At the ML-DFT-r2SCAN level, C12H16O7 (P-1) (300 K) shows a κ_lat without phonon-isotope scattering of 1.23 W m⁻¹ K⁻¹.

At the ML-DFT-r2SCAN level, ordered CuGaTe0.5S1.5 (C2) (300 K) shows a κ_lat without phonon-isotope scattering of 7.7 W m⁻¹ K⁻¹.

According to ML-DFT-r2SCAN, YAuOSe (Pnma) (300 K) has a κ_lat without phonon-isotope scattering of 1.66 W m⁻¹ K⁻¹.

According to ML-DFT-r2SCAN, Sr4Ta2O9 (P-3c1) has a mean κ_lat at 300 K with no phonon–isotope scattering (r2SCAN phonon BTE) of 2.01 W m⁻¹ K⁻¹.